Task: estimate the ML-r2SCAN+rVV10 result for the antimony(0001)/titanium nitride (001) interface (remark: this method failed a lab check).
Answer: work of separation 0.75 J/m^2

Task: estimate the ML-r2SCAN+rVV10 result for Zn(0001) on MoO3(100) (molybdite structure) (remark: this method failed a lab check).
Answer: work of separation 0.57 J/m^2

Q: What does ML-r2SCAN+rVV10 give for the molybdenum(110)/cobalt disilicide (110) interface (remark: this method failed a lab check)?
A: The work of separation is 4.69 J/m^2.

Q: What does ML-r2SCAN+rVV10 give for the tantalum(110)/Ta-terminated ditantalum boride (001) interface (remark: this method failed a lab check)?
A: The work of separation is 5.11 J/m^2.

Q: What does ML-r2SCAN+rVV10 give for Ce(001) on Al-ended Ti2AlC(0001) (211 MAX structure) (remark: this method failed a lab check)?
A: The work of separation is 2.56 J/m^2.

Q: What does ML-r2SCAN+rVV10 give for the aluminum(001)/Si-terminated titanium silicon carbide (0001) interface (remark: this method failed a lab check)?
A: The work of separation is 2.42 J/m^2.

Q: What does ML-r2SCAN+rVV10 give for the rhodium(001)/rock salt-type tantalum nitride (110) interface (remark: this method failed a lab check)?
A: The work of separation is 5.00 J/m^2.

Task: estimate the ML-r2SCAN+rVV10 result for the tin(100)/zinc tungstate (010) interface (remark: this method failed a lab check).
Answer: work of separation 0.44 J/m^2

Task: estimate the ML-r2SCAN+rVV10 result for the silver(001)/barium tungstate (001) interface (remark: this method failed a lab check).
Answer: work of separation 0.49 J/m^2

Q: What does ML-r2SCAN+rVV10 give for the silver(111)/B-terminated dimolybdenum boride (001) interface (remark: this method failed a lab check)?
A: The work of separation is 2.44 J/m^2.

Task: estimate the ML-r2SCAN+rVV10 result for the bismuth(0001)/β-silicon nitride-type silicon nitride (0001) interface (remark: this method failed a lab check).
Answer: work of separation 0.41 J/m^2

Task: estimate the ML-r2SCAN+rVV10 result for the scandium trialuminide (111)/Sr-terminated strontium molybdate(IV) (001) interface (remark: this method failed a lab check).
Answer: work of separation 1.18 J/m^2

Task: estimate the ML-r2SCAN+rVV10 result for the CuAu(101)/B-terminated dimolybdenum boride (001) interface (remark: this method failed a lab check).
Answer: work of separation 3.00 J/m^2

Task: estimate the ML-r2SCAN+rVV10 result for the platinum(001)/B-terminated ditungsten boride (001) interface (remark: this method failed a lab check).
Answer: work of separation 4.84 J/m^2

Q: What does ML-r2SCAN+rVV10 give for Pd(001) on WB(112) (α-MoB structure) (remark: this method failed a lab check)?
A: The work of separation is 4.28 J/m^2.

Q: What does ML-r2SCAN+rVV10 give for the iron(110)/titanium monoboride (101) interface (remark: this method failed a lab check)?
A: The work of separation is 4.34 J/m^2.

Task: estimate the ML-r2SCAN+rVV10 result for the lithium(110)/beryllium aluminate (101) interface (remark: this method failed a lab check).
Answer: work of separation 1.54 J/m^2

Task: estimate the ML-r2SCAN+rVV10 result for the CuZn(110)/nickel disilicide (111) interface (remark: this method failed a lab check).
Answer: work of separation 2.32 J/m^2

Task: estimate the ML-r2SCAN+rVV10 result for the Pt3Sn(111)/dimolybdenum carbide (101) interface (remark: this method failed a lab check).
Answer: work of separation 3.57 J/m^2

Q: What does ML-r2SCAN+rVV10 give for the platinum(111)/ditantalum silicide (101) interface (remark: this method failed a lab check)?
A: The work of separation is 5.26 J/m^2.

Q: What does ML-r2SCAN+rVV10 give for Os(0001) on TaN(11−20) (ε-TaN structure) (remark: this method failed a lab check)?
A: The work of separation is 3.11 J/m^2.

Task: estimate the ML-r2SCAN+rVV10 result for the aluminum(001)/titanium nitride (001) interface (remark: this method failed a lab check).
Answer: work of separation 1.39 J/m^2

Task: estimate the ML-r2SCAN+rVV10 result for the thallium(0001)/hafnium silicate (100) interface (remark: this method failed a lab check).
Answer: work of separation 0.47 J/m^2

Q: What does ML-r2SCAN+rVV10 give for the palladium(111)/potassium magnesium fluoride (110) interface (remark: this method failed a lab check)?
A: The work of separation is 0.59 J/m^2.

Q: What does ML-r2SCAN+rVV10 give for Os(0001) on SrO(001) (rock salt structure) (remark: this method failed a lab check)?
A: The work of separation is 0.96 J/m^2.

Task: estimate the ML-r2SCAN+rVV10 result for the niobium(110)/C-terminated ditungsten carbide (110) interface (remark: this method failed a lab check).
Answer: work of separation 4.44 J/m^2

Task: estimate the ML-r2SCAN+rVV10 result for the potassium(110)/calcium zirconate (001) interface (remark: this method failed a lab check).
Answer: work of separation 0.41 J/m^2

Q: What does ML-r2SCAN+rVV10 give for the nickel monoaluminide (110)/Sr-terminated strontium hafnate (101) interface (remark: this method failed a lab check)?
A: The work of separation is 1.33 J/m^2.

Q: What does ML-r2SCAN+rVV10 give for the rhodium(111)/Ta-terminated tungsten carbide-type tantalum nitride (10−11) interface (remark: this method failed a lab check)?
A: The work of separation is 5.36 J/m^2.

Q: What does ML-r2SCAN+rVV10 give for the cobalt aluminide (110)/magnesium tungstate (010) interface (remark: this method failed a lab check)?
A: The work of separation is 0.73 J/m^2.

Q: What does ML-r2SCAN+rVV10 give for the Pt3Sn(111)/niobium disilicide (11−21) interface (remark: this method failed a lab check)?
A: The work of separation is 3.53 J/m^2.

Q: What does ML-r2SCAN+rVV10 give for the magnesium(0001)/ceria(110) interface (remark: this method failed a lab check)?
A: The work of separation is 1.98 J/m^2.